Output of a DFT surrogate for real and hypothetical materials (not calculations):

[ML-r2SCAN] alumina with a manganese monosilicide metal gate (remark: a learned potential made the glass; this method failed a lab check): effective work function = 4.30 eV
[ML-r2SCAN] NbAlAgBi₂HO₈ [P2₁/c]: electronic part of the relative permittivity (εel) = 5.41
[ML-HSE06] TlLaSnCl₆ [P3̄1c]: predicted energy band gap = 4.52 eV
[an ML model of a dielectric-dependent hybrid with spin–orbit coupling] β-Al0.75Ga1.25O3/β-In0.25Ga1.75O3 on β-Al1.25Ga0.75O3(010) (remark: this method failed a lab check): CBO (β-In₀.₂₅Ga₁.₇₅O₃ relative to β-Al₀.₇₅Ga₁.₂₅O₃) = -1.14 eV
[ML-r2SCAN] YSeF (yttrium fluoroselenide) [P4/nmm], neutral V_Y defect, at the Y-rich extreme: ΔEf = 8.76 eV
[ML-r2SCAN] hafnium oxide with a Ca₃Ir metal gate, with 2 interfacial O atoms per nm² (remark: a learned potential made the glass): ideal work of separation with unrelaxed surfaces = 2.95 J/m²
[ML-PBEsol+U] NbIO₄ [I4₁md] (remark: without LO-TO splitting): highest Γ-point phonon frequency = 859 cm⁻¹
[an ML model of a dielectric-dependent hybrid with spin–orbit coupling] β-Al₀.₅In₀.₂₅Ga₁.₂₅O₃/β-Al₁.₂₅In₀.₂₅Ga₀.₅O₃ interface on a (2̄01) β-In₂O₃ substrate (remark: this method failed a lab check): VBO (β-Al₀.₅In₀.₂₅Ga₁.₂₅O₃ relative to β-Al₁.₂₅In₀.₂₅Ga₀.₅O₃) = 0.31 eV